Machine-learning estimates for materials that may not exist (not simulated directly):

| Compound | Symmetry | System | Functional | Remark | Formation energy with Fermi level at valence band top (charge +2) [eV] |
|---|---|---|---|---|---|
| Ga4As3P | Pmm2 | interstitial P, in the growth that favours it most | ML-r2SCAN+rVV10 with HSE06 band edges | further charges may be stable | 3.29 |
| strontium gallate (SrGa2O4) | No. 33 | O_i, in the growth that favours it most | ML-r2SCAN with HSE06 band edges | further charges may be stable | 0.77 |
| LiSi2N3 | No. 36 | Fe_Li, in the growth that favours it most | ML-r2SCAN with HSE06 band edges | further charges may be stable | -2.59 |
| B2MgGeO6 | No. 148 | N_O, in the growth that favours it most | ML-r2SCAN with HSE06 band edges | further charges may be stable | 0.36 |
| Sc2SnSe4 | Fd-3m | Sn on Se's site, in the growth that favours it most | ML-r2SCAN+rVV10 with HSE06 band edges | further charges may be stable | 2.19 |
| cuspidine-type Sr4Si2O7F2 | - | V_Si, in the growth that favours it most | ML-r2SCAN with HSE06 band edges | further charges may be stable | 1.31 |
| MgZnTe2 | P-4m2 | interstitial Te, in the growth that favours it most | ML-r2SCAN+rVV10 with HSE06 band edges | further charges may be stable | 1.29 |
| FrGaSeS | I212121 | Ga on Fr's site, in the growth that favours it most | ML-r2SCAN with HSE06 band edges | further charges may be stable | -0.08 |
| Sr2ZnS3 | No. 9 | Zn_Sr, in the growth that favours it most | ML-r2SCAN with HSE06 band edges | further charges may be stable | 0.65 |
| Ru(HF2)F3 | No. 15 | V_H, in the growth that favours it most | ML-r2SCAN with HSE06 band edges | further charges may be stable | 0.64 |
| Ba3AsN | P63/mmc | C on N's site, in the growth that favours it most | ML-r2SCAN+rVV10 with HSE06 band edges | further charges may be stable | 0.70 |
| cubic calcium nitride | - | N_i, in the growth that favours it most | ML-r2SCAN with HSE06 band edges | further charges may be stable | 0.16 |